Estimates, from a fitted model

compound | ML-estimated bulk modulus [GPa]
CoGe<sub>0.5</sub>Si<sub>1.5</sub>: 170
Ba<sub>3</sub>MoNb<sub>0.7</sub>Ta<sub>0.3</sub>O<sub>8.5</sub>: 71
Cd<sub>3</sub>As: 51
In<sub>2</sub>K<sub>3</sub>Si<sub>4</sub>SbO<sub>15</sub>: 77
ZnHf<sub>2</sub>H<sub>2</sub>S<sub>5</sub>O<sub>21</sub>: 45
Fe<sub>5</sub>N<sub>4</sub>: 180
Na<sub>4</sub>Ge<sub>24</sub>: 58
BaK4Mo2O10: 35
MnPr: 43
Bi<sub>2</sub>Zn<sub>3</sub>: 46
Tl2CuF4: 32
Co<sub>5</sub>Ge: 180
Li<sub>3</sub>BPd<sub>2</sub>: 71
AlSmS<sub>3</sub>: 80
AlCaKH<sub>6</sub>: 35
CrI<sub>3</sub>O<sub>9</sub>: 42